Machine-learning estimates, not calculations

ML-predicted r2SCAN+rVV10 predicts that cubic TbHg(110) on cubic yttrium dihydride (111) has a work of separation of 1.6 J/m².
ML-predicted r2SCAN+rVV10 gives hexagonal dysprosium(0001) on L12 NbRh<sub>3</sub>(111) a work of separation of 3.94 J/m².
ML-predicted r2SCAN+rVV10 predicts that hexagonal molybdenum phosphide (10-11) on silica(101) (I-42d) (remark: this method failed a lab check: work of separation) has a work of separation of 2.17 J/m².
ML-predicted r2SCAN+rVV10 gives gallium(010) deposited on lead tungstate (001) (remark: this method failed a lab check: a work of adhesion's change between two substrates) a work of separation of 0.5 J/m².